Surrogate-model predictions

| Formula | Method | Remark | Work of separation [J/m2] |
|---|---|---|---|
| Pd(111) coating on LiYF4(112) | ML-predicted r2SCAN+rVV10 | this method failed a lab check: a work of adhesion's change between two substrates | 0.57 |
| NiSi2(110)/HfMo2(110) | ML-predicted r2SCAN+rVV10 | - | 4.22 |
| Pm-3m Rb3AuO(100) on I-42d SiO2(001) | ML-predicted r2SCAN+rVV10 | - | 1.44 |
| Im-3m Nb(111) on Fm-3m CaF2(111) | ML-predicted r2SCAN+rVV10 | this method failed a lab check: work of separation | 1.01 |
| Ir(001) coating on TaSi2(0001) | ML-predicted r2SCAN+rVV10 | this method has passed no lab check, and failed one on pairs that react | 5.74 |
| CaTi2O4(010)/Ba4Ta2O9(0001) | ML-predicted r2SCAN+rVV10 | this method failed a lab check: work of separation | 0.84 |
| Ta2Ni(211)/GeF2(011) | ML-predicted r2SCAN+rVV10 | this method failed a lab check: work of separation | 2.81 |
| Zr(10-10)/ZrB12(110) | ML-predicted r2SCAN+rVV10 | - | 5.15 |
| Y2C3(110)/NaYS2(0001) | ML-predicted r2SCAN+rVV10 | this method failed a lab check: work of separation | 0.93 |
| R-3m BaGeF6(10-10) on Fd-3m ZnAl2S4(100) | ML-predicted r2SCAN+rVV10 | - | 0.45 |
| Pt(111)/Ge4As2Te7(0001) | ML-predicted r2SCAN+rVV10 | this method failed a lab check: work of separation | 1.69 |
| R-3m KPrTe2(10-14) on Pnma BeAl2O4(010) | ML-predicted r2SCAN+rVV10 | - | 1.12 |
| ThNi2(0001)/BaH2(001) | ML-predicted r2SCAN+rVV10 | this method failed a lab check: work of separation | 1.77 |
| Ti2N(110)/NbSe2(0001) | ML-predicted r2SCAN+rVV10 | - | 3.05 |
| WTe2(001)/IrGe4(0001) | ML-predicted r2SCAN+rVV10 | - | 0.81 |
| Mo2N(001)/TaRu(110) | ML-predicted r2SCAN+rVV10 | - | 4.51 |
| MgAs4(101)/BaO(100) | ML-predicted r2SCAN+rVV10 | - | 0.73 |
| HoAs(100)/TaSb2(20-1) | ML-predicted r2SCAN+rVV10 | - | 0.86 |
| Ca(111) coating on Al-terminated LiAlO2(101) | ML-predicted r2SCAN+rVV10 | this method failed a lab check: a work of adhesion's change between two substrates | 2.21 |
| AlN(11-20)/TeO3(01-12) | ML-predicted r2SCAN+rVV10 | - | 3.09 |
| Pbca PdS2(001) on P21/m ZrSe3(001) | ML-predicted r2SCAN+rVV10 | - | 0.31 |
| TaB2(10-11)/Ti3SiC2(0001) | ML-predicted r2SCAN+rVV10 | - | 4.58 |
| I4/m Ti5Te4(110) on P-6m2 MoP(10-10) | ML-predicted r2SCAN+rVV10 | - | 1.33 |
| P4/mmm MnAl(001) on P6/mmm LaCu2(0001) | ML-predicted r2SCAN+rVV10 | - | 2.98 |